Crystal & Symmetry & Case & Functional & Remark & Result \\
\hline
junction between AlAsP (P fraction 0.25) and ZnMgSe (Zn fraction 0.25), (001) orientation, at the in-plane lattice constant of Zn$_{0.875}$Cd$_{0.125}$Se & - & - & ML-HSE06 with spin–orbit coupling & this method failed a lab check & electron barrier from the first layer into the second 0.1 eV \\
Ni$_3$Cd$_2$Ge(21$\bar{3}$0) & P6/mmm & - & ML-r2SCAN & - & work function 4.2 eV \\
Zn$_2$SSe & P$\bar{4}$m2 & point defect Va$_{\mathrm{S}}^{×}$, under sulfur-rich conditions & ML-r2SCAN+rVV10 & - & formation energy 4.0 eV \\
amorphous W66Al31Hf3 & - & - & ML-r2SCAN & a learned potential made the glass & density 14.1 g/cm³ \\
Tm$_4$As$_3$S$_3$(001) & P4mm & - & ML-r2SCAN & - & surface energy 0.6 J/m² \\
Fm-3m YB12(111) on P63/mmc Ru(10-10) & - & - & ML-r2SCAN+rVV10 & this method failed a lab check & work of separation 5.8 J/m² \\
melt-quenched amorphous TiO$_2$-HfO$_2$-Al$_2$O$_3$-MgO (molar ratio 40.9:38.7:7.5:12.9) & - & - & ML-r2SCAN+rVV10 & a learned potential made the glass & density 6.0 g/cm³ \\
junction between GaAs and Al$_{0.125}$Ga$_{0.875}$As$_{0.1875}$P$_{0.8125}$, (001) orientation, at the in-plane lattice constant of Al$_{0.125}$Ga$_{0.875}$As & - & - & ML-HSE06 with spin–orbit coupling & this method failed a lab check & electron barrier from the first layer into the second 0.1 eV \\
ScGa$_3$/GaSb (001) contact & - & - & ML-r2SCAN & - & interface energy 0.6 J/m² \\
Sc3Y2 & R-3m & (0001) surface & ML-r2SCAN & - & work function 3.4 eV \\
La$_5$AlNi$_3$Sn$_6$Au(110) & P4mm & - & ML-r2SCAN & - & work function 3.6 eV \\
NaZnF$_4$ & P2$_1$/c & - & ML-r2SCAN+U & - & electron effective mass 6 electron masses \\